Compound	Symmetry	System	Theory	Remark	Trap level Et − Ev (0/-1) [eV]
ZnInAlO4	Cmcm	N on O's site	ML-DD-RSH-CAM	further charges may be stable	2.54
Ag2CdGeTe4	I-42m	Ag on Cd's site	ML-DD-RSH-CAM	further charges may be stable	0.02
CdZn(TiO3)2	R-3	Cd vacancy	ML-HSE06 hybrid DFT	further charges may be stable	0.87
Ru2Ge3	Pbcn, No. 60	aluminum-on-germanium substitution (Al_{Ge})	ML-HSE06 hybrid DFT	further charges may be stable	0.00
Gd2Ga4O9	Pbam, No. 55	tin-on-gadolinium substitution (Sn_{Gd})	ML-HSE06 hybrid DFT	further charges may be stable	3.08
BaCO3	Pmmn	Si on C's site	ML-r²SCAN with HSE06 band edges	further charges may be stable	4.74
YGa3N4	Cm, No. 8	nitrogen self-interstitial (N_{i})	ML-r²SCAN with HSE06 band edges	further charges may be stable	1.93
GaP (gallium phosphide)	P6_3mc, No. 186	chromium-on-gallium substitution (Cr_{Ga})	ML-r²SCAN with HSE06 band edges	further charges may be stable	1.10
Mg2Si2As3P	C2, No. 5	phosphorus-site vacancy (V_{P})	ML-r²SCAN with HSE06 band edges	further charges may be stable	1.11
NaCuS2	Cccm, No. 66	fluorine-on-sulfur substitution (F_{S})	ML-HSE06 hybrid DFT	further charges may be stable	0.88
YRhS	P2_13, No. 198	rhodium-site vacancy (V_{Rh})	ML-HSE06 hybrid DFT	further charges may be stable	0.47
Na2LiGaF6	Pna2_1, No. 33	chromium-on-gallium substitution (Cr_{Ga})	ML-r²SCAN with HSE06 band edges	further charges may be stable	7.34
GaAlAs2	I-42d, No. 122	cobalt-on-gallium substitution (Co_{Ga})	ML-HSE06 hybrid DFT	further charges may be stable	0.09
BP (boron phosphide)	P6_3mc, No. 186	magnesium-on-boron substitution (Mg_{B})	ML-HSE06 hybrid DFT	further charges may be stable	0.26
Zn2TaN3	Cmc21	Hf on Ta's site	ML-DD-RSH-CAM	further charges may be stable	0.73
Zr2Pt2GaBi	I-42d, No. 122	vanadium-on-bismuth substitution	ML-r²SCAN with HSE06 band edges	further charges may be stable	0.49